non-crystalline TiO2/MgO-doped SiO2 (17 mol% TiO2 and 4 mol% MgO) by ML-r2SCAN+rVV10 (remark: a learned potential made the glass) → formation energy -3.02 eV atom⁻¹
Ca3Be3Ga6TeBr2O16 [Amm2], (001) facet by ML-r2SCAN → surface energy γ 0.53 J/m^2
CaGeWO6 [P-31c] by ML-r2SCAN and HSE06 → static relative permittivity 16.5
β-Ga2O3(100) covered by HfW2 by ML-r2SCAN → γ_int -2.25 J/m^2
trigonal Ta2C(10-10) on a tetragonal NaMgAs(001) substrate by ML-r2SCAN+rVV10 with HSE06 band edges (remark: this method failed a lab check) → n-type Schottky barrier -0.04 eV
Cu(001)/scheelite-type PbWO4(101) interface by ML-r2SCAN+rVV10 with HSE06 band edges → n-type Schottky barrier 1.77 eV
cubic PbTe(110)/monoclinic Ta2O5(001) heterointerface by ML-r2SCAN+rVV10 with HSE06 band edges → VBM of PbTe relative to Ta2O5 3.78 eV
C [R-3m], dilute Ir dopant by ML-r2SCAN+rVV10 → heat of solution with respect to the pure elemental solute 5.38 eV
Na4Mg3F10 [I4/mmm] by ML-HSE06+D3 → predicted E_gap 8.84 eV
Ta3SeI3O4 [P-1] by ML-r2SCAN+rVV10 → valence-band hole effective mass 2.64 m_e
Ca3Lu4Zr3O15 [P-1] by ML-HSE06 (remark: without LO-TO splitting) → highest phonon wavenumber at q = 0 (without LO–TO splitting) 728 cm-1
Ti10Nb4Ga [P-1], (010) facet by ML-r2SCAN → workfunction 4.26 eV